Machine-learning estimates, not calculations

β-SiC, magnesium-zinc pair (Mg_Si–Zn_Si); surrogate HSE06 hybrid DFT; binding energy (positive if they attract) (Mg_Si(-2) + Zn_Si(-1) → Mg_Si–Zn_Si(-3)) -0.59 eV
sapphire (Al2O3), phosphorus-chlorine pair (P_O–Cl_i); ML-estimated HSE06 hybrid DFT (remark: shallow levels aren't counted); transition level above valence band (+2/+1) 2.57 eV